Machine-learning estimates, not calculations

HfO2 in P21/c, Si migration by the interstitial mechanism, monoclinic, charge 0 by ML-predicted r2SCAN -> migration enthalpy 2.25 eV